Crystal  Space group  Case  Method  Remark  Result
Pd$_4$Zn$_5$Au  No. 33  -  ML-r2SCAN  -  intraband plasma frequency 6.61 eV
a-HfO$_2$-Ta$_2$O$_5$ (32.5 mol% Ta$_2$O$_5$, balance HfO$_2$)  -  -  ML-r2SCAN  a learned potential made the glass  static relative permittivity ε$_r$ 18.6
Ba0.5Ca0.5Hf0.25Sn0.75O3/CaHf0.75Sn0.25O3 on CaZr0.75Ti0.25O3(001)  -  -  an ML model of a dielectric-dependent hybrid with spin–orbit coupling  this method failed a lab check  E$_v$(Ba$_{0.5}$Ca$_{0.5}$Hf$_{0.25}$Sn$_{0.75}$O$_3$) - E$_v$(CaHf$_{0.75}$Sn$_{0.25}$O$_3$) -0.21 eV
(01$\bar{1}$1)-oriented Al$_5$Co$_2$Ni$_4$GeP$_6$ surface  No. 164  -  an ML model of the study of adsorption in HSE06+D4 (starting from r²SCAN's structures)  -  Cl adsorption energy (HSE06+D4) -1.50 eV
(100)-oriented TiSnO$_4$ surface  No. 61  from the bulk band edges  ML-r2SCAN  -  ionization potential 8.12 eV
MoSeS  P63mc  interstitial Ni, in the growth that favours it most  ML-r²SCAN+rVV10 with HSE06 band edges  further charges may be stable  ΔH$_f$ (E$_F$ = E$_{VBM}$ + E$_g$/2) 1.48 eV
Hf$_4$Ti$_{12}$Al$_3$In$_9$  No. 146  -  ML-r2SCAN  -  rigidity modulus 57 GPa
a-Al$_2$O$_3$-SiO$_2$-Sc$_2$O$_3$-SrO (29.5 mol% SiO$_2$, 10.7 mol% Sc$_2$O$_3$ and 6.6 mol% SrO, balance Al$_2$O$_3$)  -  -  an ML model of a learned potential  -  mass per unit volume 2.97 g/cm³
Sr$_3$PtTi$_2$O$_9$  No. 165  -  ML-r2SCAN  -  effective mass (holes) 2.75 mₑ
a-Te$_{37}$Ge$_{27}$Se$_{23}$Sb$_{13}$  -  -  an ML model of a learned potential  -  mass per unit volume 5.17 g/cm³
Cu$_3$NbS$_4$(100)/Si(100) interface, coincidence cell 3  -  -  ML-r²SCAN+rVV10 with HSE06 band edges  -  E$_v$(Cu$_3$NbS$_4$) - E$_v$(Si) -1.02 eV
Hf2Pd on ZnO(000-1)  -  -  ML-r²SCAN with HSE06 band edges  this method failed a lab check  electron injection barrier -0.11 eV